{"formula": "amorphous Ge0.16Te0.31Se0.43S0.1", "xc": "ML-r2SCAN with HSE06's shift", "remark": "a learned potential made the glass; this method failed a lab check", "predicted Tauc-plot optical bandgap [eV]": 1.08}
{"formula": "amorphous Ge0.29Si0.07Te0.56Se0.08", "xc": "an ML model of a learned potential", "density [g/cm^3]": 4.95}
{"formula": "Ba2CoN2", "sg": "#139", "xc": "ML-GW (G0W0@r2SCAN)", "predicted band gap E_g [eV]": 1.20}
{"formula": "TiAl3 on top of 6H-SiC(000-1)", "xc": "ML-r2SCAN with HSE06 band edges", "remark": "this method failed a lab check", "φ_Bn [eV]": 2.02}
{"formula": "CdS1−xSex (x = 0.8125)/Hg0.5625Mg0.4375S0.8125Te0.1875 interface grown on GaSb(110)", "xc": "ML-HSE06+SOC", "remark": "this method failed a lab check", "conduction band offset (Hg0.5625Mg0.4375S0.8125Te0.1875 relative to CdS0.1875Se0.8125) [eV]": -0.21}
{"formula": "Ti2InN(0001) (P6_3/mmc) on top of Pb3O4(110) (Pbam)", "xc": "ML-r2SCAN+rVV10", "remark": "this method failed a lab check", "work of separation [J m-2]": 4.74}
{"formula": "MgCoPt6O12", "sg": "#47", "xc": "ML-r2SCAN+U", "formation energy per atom [eV per atom]": -0.98}
{"formula": "Fe3Ir2", "sg": "#63", "case": "V(Ir)⁰ defect, Ir-rich", "xc": "ML-r2SCAN meta-GGA", "formation energy E_f [eV]": 1.74}
{"formula": "amorphous Mg0.1As0.26Te0.64", "xc": "ML-r2SCAN+rVV10", "remark": "a learned potential made the glass", "E_form [eV per atom]": -0.02}
{"formula": "W(110) deposited on Sr-terminated SrSnO3(010) (orthorhombic perovskite structure)", "xc": "ML-r2SCAN+rVV10 with HSE06 band edges", "φ_Bn [eV]": -0.17}
{"formula": "BiOCl monolayer contacted by Pd(110)", "xc": "ML-r2SCAN+rVV10 with HSE06 band edges", "remark": "this method failed a lab check", "φ_Bn [eV]": 0.01}
{"formula": "alpha-chromium metal", "case": "dilute Mg impurity", "xc": "ML-r2SCAN meta-GGA", "solution energy E_sol (elemental solute reference) [eV]": 1.29}
{"formula": "Sr2InO3I", "sg": "P4/nmm", "xc": "ML-HSE06, on the structure from r2SCAN+rVV10", "electronic contribution to the relative permittivity at the HSE06 level": 3.85}
{"formula": "HfMnV3As4O19", "sg": "#1", "xc": "ML-r2SCAN+U", "average electron effective mass [m₀]": 6.8}
{"formula": "CaScHf3N5", "sg": "#147", "xc": "ML-r2SCAN meta-GGA", "bulk elastic modulus [GPa]": 221}
{"formula": "BaZnCu2SnS4", "sg": "P-1", "case": "S on Zn's site, in the growth that favours it most", "xc": "ML-r2SCAN+rVV10 with HSE06 band edges", "remark": "further charges may be stable", "formation energy for E_F in the middle of the band gap [eV]": 1.70}
{"formula": "Sn2CS", "sg": "#160", "xc": "ML-r2SCAN meta-GGA", "bulk elastic modulus [GPa]": 35.2}
{"formula": "α-bismuth(III) arsenate", "case": "La(Bi) defect, optimal growth conditions for forming the defect", "xc": "ML-r2SCAN with HSE06 band edges", "remark": "further charges may be stable", "formation energy for E_F in the middle of the band gap [eV]": 0.05}
{"formula": "SmPd2Pb(10-10) surface", "sg": "#194", "xc": "ML-r2SCAN meta-GGA", "surface formation energy [J m-2]": 1.11}
{"formula": "amorphous Ta42Hf40Fe18 oxynitride with 74% N", "xc": "ML-r2SCAN+rVV10", "remark": "a learned potential made the glass", "E_form [eV per atom]": -1.77}
{"formula": "Ti2Mn2Ir2GaSi", "sg": "#115", "xc": "ML-r2SCAN, quasi-harmonic to first order", "mean linear thermal expansion coefficient at 300 K from r2SCAN [10⁻⁶/K]": 9.0}
{"formula": "β-(InxGa1−x)2O3 (x = 0.25)/β-(AlxGa1−x)2O3 (x = 0.25) interface grown on β-Al0.25Ga1.75O3(001)", "xc": "an ML model of a dielectric-dependent hybrid+SOC", "remark": "this method failed a lab check", "conduction band offset (β-Al0.5Ga1.5O3 relative to β-In0.5Ga1.5O3) [eV]": 0.75}
{"formula": "CsRb2InCl6", "sg": "#14", "xc": "ML-r2SCAN+rVV10", "predicted band gap E_g [eV]": 4.42}
{"formula": "P63/mmc C(0001) on Pm-3m NbRh3(100)", "xc": "ML-r2SCAN+rVV10", "remark": "this method failed a lab check", "work of separation [J m-2]": 1.30}
{"formula": "Na2SnPtPb2", "sg": "#225", "xc": "ML-r2SCAN meta-GGA", "mean linear CTE at 300 K [10⁻⁶/K]": 23.7}
{"formula": "PbSnS2", "sg": "#166", "xc": "ML-r2SCANh", "ε_s": 193}
{"formula": "LuCuB5O10", "sg": "#72", "xc": "ML-r2SCAN meta-GGA", "ε_s": 7.2}
{"formula": "SmCeF7", "sg": "#4", "case": "T = 300 K", "xc": "ML-r2SCAN meta-GGA", "lattice thermal conductivity κ_pure of isotopically pure material [W/(m K)]": 1.03}
{"formula": "SrBeO2", "sg": "R-3c", "case": "(01-12) surface", "xc": "ML-r2SCAN meta-GGA", "VBM depth below vacuum [eV]": 4.34}
{"formula": "BiCoRuO6", "sg": "#149", "xc": "ML-r2SCAN+U", "modulus of rigidity (G) [GPa]": 70}
{"formula": "Ag5AlS4(102) surface", "sg": "#113", "xc": "ML-r2SCAN+rVV10", "VBM depth below vacuum [eV]": 5.69}
{"formula": "I41/amd Sn(100) on Fd-3m C(100)", "xc": "ML-r2SCAN+rVV10 with HSE06 band edges", "remark": "this method failed a lab check", "φ_Bn [eV]": 4.43}